Machine-learning estimates, not calculations

Task: estimate the surrogate r2SCAN+rVV10 result for Mo(100) (Im-3m) grown on CaS(100) (Fm-3m) (remark: this method failed a lab check: work of separation).
Answer: work of separation 1.4 J m⁻²

Q: What does surrogate r2SCAN+rVV10 give for ZrMo<sub>2</sub>(100) (Fd-3m) grown on Rb<sub>2</sub>S<sub>3</sub>(010) (Cmc2<sub>1</sub>) (remark: this method failed a lab check: work of separation)?
A: The work of separation is 3.3 J m⁻².

Task: estimate the surrogate r2SCAN+rVV10 result for Pm-3m SrTl(111) on Ibam SiS2(100) (remark: this method failed a lab check: work of separation).
Answer: work of separation 0.4 J m⁻²

Q: What does surrogate r2SCAN+rVV10 give for PtTe<sub>2</sub>(0001) (P-3m1) grown on PtIn<sub>2</sub>(111) (Fm-3m)?
A: The work of separation is 0.7 J m⁻².

Task: estimate the surrogate r2SCAN+rVV10 result for KCl(100) (Fm-3m) grown on PbCl<sub>2</sub>(100) (Pnma).
Answer: work of separation 0.2 J m⁻²

Task: estimate the surrogate r2SCAN+rVV10 result for ZrRu(100) (Pm-3m) grown on Ge(110) (Fd-3m) (remark: this method failed a lab check: work of separation).
Answer: work of separation 4.2 J m⁻²

Task: estimate the surrogate r2SCAN+rVV10 result for TiRe(110) (Pm-3m) grown on CuGaS<sub>2</sub>(110) (I-42d) (remark: this method failed a lab check: work of separation).
Answer: work of separation 2.8 J m⁻²

Q: What does surrogate r2SCAN+rVV10 give for K<sub>2</sub>MgH<sub>4</sub>(001) (I4/mmm) grown on BaSrTi<sub>2</sub>O<sub>6</sub>(110) (I4mm) [perovskite (100)]?
A: The work of separation is 1.7 J m⁻².

Q: What does surrogate r2SCAN+rVV10 give for the interface between TiAl(101) and WO<sub>3</sub>(001) (monoclinic tungsten trioxide type) (remark: this method failed a lab check: a work of adhesion's change between two substrates)?
A: The work of separation is 2.3 J m⁻².

Q: What does surrogate r2SCAN+rVV10 give for P63/mmc Cr2AlC(0001) on Fm-3m NiSi2(111)?
A: The work of separation is 4.2 J m⁻².

Q: What does surrogate r2SCAN+rVV10 give for CuS(0001) (P6<sub>3</sub>/mmc) grown on La<sub>2</sub>GeI<sub>2</sub>(0001) (R-3m) (remark: this method failed a lab check: work of separation)?
A: The work of separation is 0.3 J m⁻².

Q: What does surrogate r2SCAN+rVV10 give for FePd(101) (P4/mmm) grown on TaRu(101) (P4/mmm)?
A: The work of separation is 4.2 J m⁻².

Task: estimate the surrogate r2SCAN+rVV10 result for Pm-3n Nb3Sn(100) on Pbca HfO2(010) (remark: this method failed a lab check: work of separation).
Answer: work of separation 2.2 J m⁻²

Task: estimate the surrogate r2SCAN+rVV10 result for Pm-3m ZrRh3(100) on Fd-3m SrPd2(100).
Answer: work of separation 3.2 J m⁻²

Task: estimate the surrogate r2SCAN+rVV10 result for La(110) (Fm-3m) grown on Ni<sub>3</sub>P(110) (I-4).
Answer: work of separation 2.9 J m⁻²

Task: estimate the surrogate r2SCAN+rVV10 result for Ba<sub>2</sub>In<sub>2</sub>O<sub>5</sub>(100) (Ima2) grown on PbZrO<sub>3</sub>(001) (Pbam).
Answer: work of separation 2.1 J m⁻²

Task: estimate the surrogate r2SCAN+rVV10 result for PtSi(011) (Pnma) grown on WB<sub>2</sub>(0001) (P6<sub>3</sub>/mmc).
Answer: work of separation 4 J m⁻²

Q: What does surrogate r2SCAN+rVV10 give for Im-3m Ta(110) on P63/mmc AuSn(0001)?
A: The work of separation is 3.5 J m⁻².

Q: What does surrogate r2SCAN+rVV10 give for PbO(100) (Pbcm) grown on Na<sub>3</sub>Sb(0001) (P6<sub>3</sub>/mmc)?
A: The work of separation is 0.3 J m⁻².

Q: What does surrogate r2SCAN+rVV10 give for the interface between Ce(001) and Al<sub>2</sub>O<sub>3</sub>(01−12) (corundum structure) (remark: this method failed a lab check: a work of adhesion's change between two substrates)?
A: The work of separation is 1.8 J m⁻².

Q: What does surrogate r2SCAN+rVV10 give for WB(001) (I4<sub>1</sub>/amd) grown on NdOBr(001) (P4/nmm) (remark: this method failed a lab check: work of separation)?
A: The work of separation is 0.3 J m⁻².

Q: What does surrogate r2SCAN+rVV10 give for Nb<sub>3</sub>Ge(111) (Pm-3n) grown on LaMg<sub>2</sub>(111) (Fd-3m)?
A: The work of separation is 2.5 J m⁻².

Task: estimate the surrogate r2SCAN+rVV10 result for the interface between Pb(001) and SnO2-terminated BaSnO<sub>3</sub>(001) (cubic perovskite type) (remark: this method failed a lab check: a work of adhesion's change between two substrates).
Answer: work of separation 1 J m⁻²

Task: estimate the surrogate r2SCAN+rVV10 result for the interface between Be(0001) and Sn-terminated SrSnO<sub>3</sub>(010) (orthorhombic perovskite type) (remark: this method failed a lab check: a work of adhesion's change between two substrates).
Answer: work of separation 2.4 J m⁻²

Q: What does surrogate r2SCAN+rVV10 give for TiSe<sub>2</sub>(0001) (P-3m1) grown on Mo<sub>3</sub>B<sub>2</sub>(110) (P4/mbm)?
A: The work of separation is 2.3 J m⁻².

Task: estimate the surrogate r2SCAN+rVV10 result for Nb<sub>3</sub>Si<sub>2</sub>(110) (P4/mbm) grown on Al<sub>2</sub>TiO<sub>5</sub>(010) (Cmcm) (remark: this method failed a lab check: work of separation).
Answer: work of separation 2.4 J m⁻²

Task: estimate the surrogate r2SCAN+rVV10 result for MoP(10-10) (P-6m2) grown on BaF<sub>2</sub>(111) (Fm-3m) (remark: this method failed a lab check: work of separation).
Answer: work of separation 0.4 J m⁻²

Task: estimate the surrogate r2SCAN+rVV10 result for ScB<sub>2</sub>(10-11) (P6/mmm) grown on La<sub>10</sub>Si<sub>8</sub>O<sub>3</sub>(10-10) (P6/mmm).
Answer: work of separation 2.2 J m⁻²

Q: What does surrogate r2SCAN+rVV10 give for GaSe(0001) (P6<sub>3</sub>/mmc) grown on FeSi(100) (P2<sub>1</sub>3)?
A: The work of separation is 0.8 J m⁻².

Q: What does surrogate r2SCAN+rVV10 give for P2/c MgWO4(010) on P21/c Ag2SiS3(001)?
A: The work of separation is 0.4 J m⁻².

Task: estimate the surrogate r2SCAN+rVV10 result for MgGeN<sub>2</sub>(100) (Pna2<sub>1</sub>) grown on RbLaO<sub>2</sub>(0001) (R-3m).
Answer: work of separation 0.3 J m⁻²

Task: estimate the surrogate r2SCAN+rVV10 result for Cmcm ZrSi(010) on P21/m HfSe3(101) (remark: this method failed a lab check: work of separation).
Answer: work of separation 1.2 J m⁻²